# Learned estimates of DFT results

When Li5Fe3As2O10 in P1, No. 1 is calculated with ML-r²SCAN+U, the effective mass (holes) is 13.1 m0.

We ran ML-r²SCAN on the (10-12) face of Nb4BiC3 in P6_3/mmc, No. 194 and found that its WF is 3.54 eV.